Machine-learning estimates for known or invented materials (not simulated directly).

BePd/InAs (100) stack; ML-DFT (r2SCAN); energy per unit interface area: 0.83 J m-2
Cs1 Ga1 Sb2 [Pna2_1], (100) surface plane; ML-r2SCAN+rVV10; valence band maximum below the vacuum level: 2.91 eV